Machine-learning estimates, not calculations

Sb2Te(0001) [P-3m1]/BaPdS2(110) [Cmcm] interface
functional: ML-r2SCAN+rVV10
remark: this method failed a lab check: work of separation
work of separation W_sep: 0.32 J m-2

NbAs2(10-1) [C2/m]/PdCu3(111) [Pm-3m] interface
functional: ML-r2SCAN+rVV10
work of separation W_sep: 2.21 J m-2

Ni3Sn4(100) [C2/m]/AlF3(10-11) [R-3c] interface
functional: ML-r2SCAN+rVV10
remark: this method failed a lab check: work of separation
work of separation W_sep: 0.62 J m-2

Tl(0001)–OsO2(101) (rutile structure) interface
functional: ML-r2SCAN+rVV10
remark: this method has passed no lab check, and failed one on pairs that react
work of separation W_sep: 1.08 J m-2

Th(111) [Fm-3m]/PaN(100) [Fm-3m] interface
functional: ML-r2SCAN+rVV10
work of separation W_sep: 2.24 J m-2

CoSn(10-10) [P6/mmm]/MgTe2(100) [Pa-3] interface
functional: ML-r2SCAN+rVV10
remark: this method failed a lab check: work of separation
work of separation W_sep: 1.24 J m-2

Ti2GaN(10-11) [P6_3/mmc]/Ta(100) [Im-3m] interface
functional: ML-r2SCAN+rVV10
work of separation W_sep: 3.35 J m-2

Sr(111)–BaO-terminated BaSnO3(001) (cubic perovskite structure) interface
functional: ML-r2SCAN+rVV10
remark: this method failed a lab check: a work of adhesion's change between two substrates
work of separation W_sep: 0.81 J m-2

SrCu2O2(100) [I4_1/amd]/Si2N2O(110) [Cmc2_1] interface
functional: ML-r2SCAN+rVV10
work of separation W_sep: 2.46 J m-2

MoP(0001) [P-6m2]/MgAu(100) [Pm-3m] interface
functional: ML-r2SCAN+rVV10
work of separation W_sep: 3.05 J m-2

Au(100) [Fm-3m]/TiAl3(001) [I4/mmm] interface
functional: ML-r2SCAN+rVV10
work of separation W_sep: 3.5 J m-2

Pnma PdGe(101) on P6/mmm TaB2(10-11)
functional: ML-r2SCAN+rVV10
work of separation W_sep: 2.14 J m-2

Co2MnGe(110) [Fm-3m]/AlInP2(100) [P-4m2] [zincblende (110)] interface
functional: ML-r2SCAN+rVV10
remark: this method failed a lab check: work of separation
work of separation W_sep: 2.52 J m-2

Sb2Se3(100) [Pnma]/AgAlO2(10-10) [P6_3/mmc] interface
functional: ML-r2SCAN+rVV10
work of separation W_sep: 0.35 J m-2

C(0001) [P6_3/mmc]/ScAuSn(110) [F-43m] interface
functional: ML-r2SCAN+rVV10
remark: this method failed a lab check: work of separation
work of separation W_sep: 0.46 J m-2

Na(110)–BN(110) (zinc blende structure) interface
functional: ML-r2SCAN+rVV10
remark: this method failed its lab check
work of separation W_sep: 1.15 J m-2

Pmc21 ScAlN2(010) [wurtzite (10-10)] on Pnma Ca2SiO4(100)
functional: ML-r2SCAN+rVV10
work of separation W_sep: 1.98 J m-2

Ta2Si(211) [I4/mcm]/MgPd(110) [Pm-3m] interface
functional: ML-r2SCAN+rVV10
work of separation W_sep: 3.07 J m-2

WN(10-10) [P-6m2]/NiSb2(101) [Pnnm] interface
functional: ML-r2SCAN+rVV10
work of separation W_sep: 0.82 J m-2

Ta3S2(010) [Aem2]/Pd3S(001) [Cmcm] interface
functional: ML-r2SCAN+rVV10
work of separation W_sep: 1.45 J m-2

CaZrO3(100) [Pnma]/Si(110) [Fd-3m] interface
functional: ML-r2SCAN+rVV10
work of separation W_sep: 1.93 J m-2

Sc5Ge3(10-11) [P6_3/mcm]/PtIn2(111) [Fm-3m] interface
functional: ML-r2SCAN+rVV10
work of separation W_sep: 1.95 J m-2

Pnma SrY2O4(100) on Fm-3m K2SnCl6(111)
functional: ML-r2SCAN+rVV10
work of separation W_sep: 0.41 J m-2

PaAs(100) [Fm-3m]/TiSi2(010) [Cmcm] interface
functional: ML-r2SCAN+rVV10
work of separation W_sep: 2.23 J m-2